# Surrogate-model predictions for materials that may not exist (not simulated directly)

We ran ML-r2SCAN with HSE06 band edges on CdSe(0001) contacted by HfIr<sub>3</sub> (remark: this method failed a lab check) and found that its electron barrier height is -0.42 eV.